Surrogate-model predictions

Ca on the C sublattice in the first coordination shell of Zn substituting for Si in 3C-SiC was studied in surrogate HSE06 (remark: shallow levels aren't counted), where its ε(-1/-2) above the valence band maximum equals 2.03 eV.